Estimates, from a fitted model

Columns: ML-estimated volume per atom [Å^3]; ML-estimated bulk modulus B [GPa]; ML-estimated T_m [K]
BaFe2Nb2O7F2: 13.4 100 1509
TlIBr4: 37 10.9 432
SrGaFeO4: 14.3 93 1684
CsH2C4Cl3O4: 16.9 8.8 377
AsBaIn2S7Tl: 26 29.3 1023
GdH₆C₅O₇: 10.1 30.4 665
Au₂Al₇Ca₃: 20 74 1338
KB₆H₄C₂F₆: 11.9 13.7 468